Machine-learning estimates, not calculations

P-31m BaSb2O6(10-12) on I41/a CaMoO4(001) | ML-estimated r²SCAN+rVV10 | separation work 1 J/m2
Ru(0001) [P6₃/mmc] on a MgCu₂(111) [Fd-3m] substrate | ML-estimated r²SCAN+rVV10 | separation work 4.1 J/m2
ZnAl₂S₄(110) [Fd-3m] on a HfO₂(110) [Pca2₁] substrate | ML-estimated r²SCAN+rVV10 | separation work 1.1 J/m2
Ccce AuSn4(010) on Fm-3m GdSb(100) | ML-estimated r²SCAN+rVV10 | separation work 1.2 J/m2